the ZnSe/GaAs0.9375Sb0.0625 heterojunction, pseudomorphic on AlP(001) was studied in ML-HSE06+SOC, where its predicted first layer's gap equals 2.31 eV.
Within ML-DFT-r2SCAN, Ba2 Ga4 O12 Sr2 Ti1 (No. 162) is found to have a reflectance below the gap of 0.098.
Hf3Au2C4N12 (P21) was studied in ML-DFT-r2SCAN, where its elastic constant (C12) equals 37 GPa.
Al1 Be2 H12 O12 Sb1 (No. 147) was studied in ML-r²SCAN+rVV10, where its cohesive energy equals 4.31 eV/atom.